A fitted model's guesses for real and hypothetical materials (not calculations).

Calculations on In1 Mg3 Sn2 (P4/mmm) with ML-r²SCAN yield a plasmonic quality −ε1/ε2 at 633 nm of 0.74. With ML-r²SCAN, we obtain for Ca1 Ga3 Sn4 Sr2 (P4̄m2) a plasmonic quality −ε1/ε2 at 633 nm of 0.13. With ML-r2SCAN+rVV10, we obtain for Mn2S (Cmcm) a plasmonic quality −ε1/ε2 at 633 nm of 0.01. With ML-r²SCAN, we obtain for VSe8B2 (C2/m) a plasmonic quality −ε1/ε2 at 633 nm of 0.00. With ML-r²SCAN, we obtain for Bi1 Co5 Si1 (P4/mmm) a plasmonic quality −ε1/ε2 at 633 nm of 0.24. Calculations on Ga1 Pt1 Sb1 (F4̄3m) with ML-r²SCAN yield a plasmonic quality −ε1/ε2 at 633 nm of 0.04. With ML-r²SCAN, we obtain for Zn2Co5Cu5Si2Sn2 (Pbam) a plasmonic quality −ε1/ε2 at 633 nm of 0.17. With ML-r2SCAN+rVV10, we obtain for Pd1 Sc3 Se4 (Cmmm) a plasmonic quality −ε1/ε2 at 633 nm of 0.01. With ML-r²SCAN, we obtain for Ni4IrGe5 (P4/mmm) a plasmonic quality −ε1/ε2 at 633 nm of 0.22. With ML-r²SCAN, we obtain for Ni3 Zn7 (C2/m) a plasmonic quality −ε1/ε2 at 633 nm of 0.16. With ML-r²SCAN, we obtain for C4 Sn4 Zr1 (I4/m) a plasmonic quality −ε1/ε2 at 633 nm of 0.04. Calculations on MgNi3Ag2 (Cmmm) with ML-r²SCAN yield a plasmonic quality −ε1/ε2 at 633 nm of 0.43. Calculations on PIr (Cmcm) with ML-r²SCAN yield a plasmonic quality −ε1/ε2 at 633 nm of 0.05. With ML-r²SCAN, we obtain for Co2 La1 (Fd3̄m) a plasmonic quality −ε1/ε2 at 633 nm of 0.06. With ML-r²SCAN, we obtain for La1 Tc2 (P6₃/mmc) a plasmonic quality −ε1/ε2 at 633 nm of 0.27. With ML-r²SCAN, we obtain for Pd5Te2 (C2/m) a plasmonic quality −ε1/ε2 at 633 nm of 0.24. With ML-r²SCAN, we obtain for Ba3SrCa12 (P4/mmm) a plasmonic quality −ε1/ε2 at 633 nm of 1.58. Calculations on Al2 Cu1 Rb1 Ru1 (P4/nmm) with ML-r²SCAN yield a plasmonic quality −ε1/ε2 at 633 nm of 0.24. Calculations on Co1 Ge1 Rh1 (Pnma) with ML-r²SCAN yield a plasmonic quality −ε1/ε2 at 633 nm of 0.04. With ML-r²SCAN, we obtain for Cu2Ga4Zn5 (P2/m) a plasmonic quality −ε1/ε2 at 633 nm of 0.99. With ML-r²SCAN, we obtain for Ce3 Cu4 Nb5 Si5 (C2/m) a plasmonic quality −ε1/ε2 at 633 nm of 0.00. With ML-r²SCAN, we obtain for Au8 Fe1 La1 Sr2 (P6̄2m) a plasmonic quality −ε1/ε2 at 633 nm of 0.37. Calculations on Au1 Mg1 Sc1 Sn1 (Pmmm) with ML-r²SCAN yield a plasmonic quality −ε1/ε2 at 633 nm of 0.11. Calculations on Pd2Co4Cu (C2/m) with ML-r²SCAN yield a plasmonic quality −ε1/ε2 at 633 nm of 0.61. With ML-r²SCAN, we obtain for AlCuSi2Rh (P-4m2) a plasmonic quality −ε1/ε2 at 633 nm of 0.14. Calculations on HfSiMoPt (P4mm) with ML-r²SCAN yield a plasmonic quality −ε1/ε2 at 633 nm of 0.03. With ML-r²SCAN, we obtain for NiPdCoAl (F-43m) a plasmonic quality −ε1/ε2 at 633 nm of 0.35. With ML-r²SCAN, we obtain for Ca1 Si2 W5 Y1 (P4/mmm) a plasmonic quality −ε1/ε2 at 633 nm of 0.00. Calculations on Mg6Hf5Cu (Pm) with ML-r²SCAN yield a plasmonic quality −ε1/ε2 at 633 nm of 0.26. With ML-r²SCAN, we obtain for La1 Si2 Zn2 (I4/mmm) a plasmonic quality −ε1/ε2 at 633 nm of 0.11. Calculations on Au12 Ba2 In5 Sn21 (P3̄1m) with ML-r²SCAN yield a plasmonic quality −ε1/ε2 at 633 nm of 0.44. Calculations on Ba1 Co1 Ga6 (P4/mmm) with ML-r²SCAN yield a plasmonic quality −ε1/ε2 at 633 nm of 0.12.